# ML estimates (not simulated directly)

[ML-r2SCAN+U] rhombohedral Ra₃Mn₂O₈ (R3̄m): mean electron effective mass = 4.2 m_e